Estimates, from a fitted model

Using Th2As3O? Its ML-estimated formation enthalpy is -2.2 eV/atom.

At room temperature, Mg6AmSi3BrO13 has an ML-estimated volume per atom of 12.18 Å³.

Nominal ML-estimated volume per atom of Np2PuScAs0.32P3.68 [P2/m]: 21.3 Å^3